Rough figures, taken from calculations and perturbed at random.

For Al at the B position (Al(B)) in h-boron nitride (P6_3/mmc), the metastable ε(1−/0) − Ev expected from approximate PBE0 is 5.4 eV.
The approximate HSE06 prediction for the metastable ε(2−/1−) − Ev of Mg on In's site next to Zn on In's site in bixbyite In2O3 (Ia-3) is about 1.67 eV.
Density functional theory with approximate r2SCAN puts the metastable ε(3−/2−) − Ev for Si on Al's site next to a vacancy of N in wurtzite AlN (P63mc) at 4.17 eV.
For a system consisting of the C–F complex (C(O)–F(O)) in monoclinic ordered Hf0.5Zr0.5O2 (Pc, compositionally ordered alloy), the approximate r2SCAN metastable ε(1−/0) − Ev is 1.98 eV.
What does approximate HSE06 give for the metastable ε(1−/0) − Ev of the Zr–vacancy complex (Zr(Y)–v(Y)) in cubic yttria? about 1.1 eV.
Method: approximate r2SCAN; property: metastable ε(2−/1−) − Ev; structure: the Si–Sn complex (Si(C)–Sn(C)) in cubic carbon (C) (Fd-3m) (remark: Si_C–Sn_C(-2) may not be converged); value: about 3.39 eV.
The short answer is that the approximate PBE0 metastable ε(1+/2+) − Ev for the Cl–Ge complex (Cl(O)–Ge(Zr)) in monoclinic zirconium dioxide is 1.4 eV.
The short answer is that the approximate PBE0 metastable ε(1−/0) − Ev for Si on B's site in BN (F-43m) is about 6.1 eV.
Turning to Mg on Hf's site next to W on Hf's site in monoclinic HfO2 (P21/c) (remark: the host may rearrange around Mg_Hf–W_Hf(+2)), the approximate HSE06 metastable ε(1+/2+) − Ev amounts to 0.75 eV.
Question: For the Al–H complex (Al(Hf)–H(i)) in o-hafnia (Pca2_1), what is the metastable ε(1−/0) − Ev in approximate r2SCAN? Answer: 4.43 eV.
Going by approximate PBE0, the metastable ε(0/1+) − Ev for the Nb–Sr complex (Nb(Hf)–Sr(Hf)) in monoclinic hafnia (P2_1/c) (remark: the host may rearrange around Nb_Hf–Sr_Hf(+1)) should be 0.62 eV.
If approximate r2SCAN is used for La on Zr's site next to N on O's site in HfZrO4 (Pc, an ordered alloy), the resulting metastable ε(2+/3+) − Ev is about 1.1 eV.
For reference, the approximate HSE06 metastable ε(1−/0) − Ev for H in an interstitial position (H(i)) in indium(III) phosphide (InP) is about 1.28 eV.
Approximate PBE0 | S on O's site next to interstitial N in monoclinic HfO2 (P21/c) (remark: S_O–N_i(-3) may not be converged; S_O–N_i can rearrange into a lower defect; a level of S_O–N_i may be missing) | metastable ε(3−/2−) − Ev | about 4.07 eV
